Predictions of a model fitted to DFT (not calculations):

ML-r2SCAN+rVV10 run on monoclinic Bi4SbO7 [Cm] finished: resistivity times mean free path along worst axis = 251 ×10⁻¹⁶ Ω m²